Estimates for ideal, clean interfaces

{"formula": "NdGa2(10-12) [P6/mmm] on Pd4S(001) [P-421c]", "xc": "surrogate r2SCAN+rVV10", "W_sep [J/m2]": 3.71}
{"formula": "C2/m Ni3Sn4(100) on Cmcm CrB(111)", "xc": "surrogate r2SCAN+rVV10", "W_sep [J/m2]": 3.15}
{"formula": "ZrMo2(111) [Fd-3m] on Ca(111) [Fm-3m]", "xc": "surrogate r2SCAN+rVV10", "W_sep [J/m2]": 2.43}
{"formula": "LuPd(100) [Pm-3m] on Ti(10-11) [P63/mmc]", "xc": "surrogate r2SCAN+rVV10", "W_sep [J/m2]": 3.59}
{"formula": "ScPt(110) [Pm-3m] on RuB2(110) [Pmmn]", "xc": "surrogate r2SCAN+rVV10", "W_sep [J/m2]": 3.8}
{"formula": "YbIn(100) [Pm-3m] on Zr2Ni(110) [I4/mcm]", "xc": "surrogate r2SCAN+rVV10", "W_sep [J/m2]": 2.94}
{"formula": "Pnma Pt2Ge3(001) on Fm-3m AgBr(111)", "xc": "surrogate r2SCAN+rVV10", "remark": "this method failed a lab check: work of separation", "W_sep [J/m2]": 0.85}
{"formula": "ScAl3(111) [Pm-3m] on Co(111) [Fm-3m]", "xc": "surrogate r2SCAN+rVV10", "W_sep [J/m2]": 3.56}